Estimates from a network trained on simulations for materials that may not exist.

ML-r2SCAN+U+rVV10 run on KZn2Cl5 (space group Cmcm) finished: electron effective mass = 0.5 m_e
ML-r²SCAN run on Fr2K2ReTcH18 (space group R3, no. 146) finished: electron effective mass = 3 m_e
ML-r²SCAN run on BaCu3O4 (space group Cmmm, no. 65) finished: electron effective mass = 1.6 m_e
ML-r2SCAN+U+rVV10 run on Cs2TiBr5 (space group Pmmm) finished: electron effective mass = 10 m_e
ML-r²SCAN run on BaZn3As2O8(OH)2 (space group R-3m) finished: electron effective mass = 0.4 m_e
ML-r2SCAN+rVV10 run on HgMgTe2 (space group C2/m, no. 12) finished: electron effective mass = 0.3 m_e
ML-r²SCAN run on KCsO2 (space group Pmmm) finished: electron effective mass = 0.8 m_e
ML-r²SCAN run on AgNa3Al4Si4O16 (space group P63, no. 173) finished: electron effective mass = 0.5 m_e
ML-r²SCAN run on Li3TbTlIn3P6 (space group R3, no. 146) finished: electron effective mass = 0.22 m_e
ML-r2SCAN+rVV10 run on Nb3SI3Cl4 (space group P3m1, no. 156) finished: electron effective mass = 3 m_e
ML-r²SCAN run on GdHf6NbO16 (space group P1, no. 1) finished: electron effective mass = 11 m_e
ML-r2SCAN+rVV10 run on H34RuC28NO6 (space group Cm, no. 8) finished: electron effective mass = 21 m_e
ML-r2SCAN+U run on Ba3Cr2O6 (space group R-3c) finished: electron effective mass = 4 m_e
ML-r2SCAN+U run on Li8Mn3MoO21 (space group C2/m) finished: electron effective mass = 10 m_e
ML-r²SCAN run on AgSbS2 (space group C2/c, no. 15) finished: electron effective mass = 0.7 m_e
ML-r²SCAN run on Gd6Pd2PtO15 (space group P21/c, no. 14) finished: electron effective mass = 4 m_e
ML-r²SCAN run on Rb2GdAlSi4O12 (space group C2/c, no. 15) finished: electron effective mass = 0.5 m_e
ML-r2SCAN+rVV10 run on Bi2RhS4Br (space group C2/m) finished: electron effective mass = 0.4 m_e
ML-r2SCAN+rVV10 run on NaLiHfBr6 (space group P4/mnc, no. 128) finished: electron effective mass = 3 m_e
ML-r²SCAN run on Ca2YW2O8(AsO4) (space group I41/a, no. 88) finished: electron effective mass = 3 m_e
ML-HSE06 with spin-orbit coupling where it matters, over all directions run on rhombohedral CaUO4 finished: electron effective mass = 4 m_e
ML-r²SCAN run on RbLiRhF6 (space group P312, no. 149) finished: electron effective mass = 28 m_e
ML-r2SCAN+rVV10 run on CsNa3MgAs2 (space group P4/nmm, no. 129) finished: electron effective mass = 0.18 m_e
ML-r²SCAN run on NaSrInF6 (space group P312, no. 149) finished: electron effective mass = 0.7 m_e
ML-r²SCAN run on apatite-type Sr5(PO4)3F finished: electron effective mass = 0.5 m_e
ML-r2SCAN+rVV10 run on wurtz-stannite Li2CdSnS4 finished: electron effective mass = 0.3 m_e
ML-r2SCAN+rVV10 run on Ra(H2Se)(SeH)2 (space group Pmc21, no. 26) finished: electron effective mass = 0.5 m_e
ML-r²SCAN run on CuAl3Te5 (space group Pm, no. 6) finished: electron effective mass = 0.4 m_e
ML-r2SCAN+rVV10 run on NaCa3SiS3 (space group I-43m, no. 217) finished: electron effective mass = 0.6 m_e
ML-r2SCAN+rVV10 run on RaBiO2Br (space group Cmcm) finished: electron effective mass = 0.7 m_e
ML-r2SCAN+rVV10 run on C17H9Cl2BrO3Pb (space group P-1, no. 2) finished: electron effective mass = 4 m_e
ML-r2SCAN+rVV10 run on C6H6ClO2PSn (space group P-1, no. 2) finished: electron effective mass = 3 m_e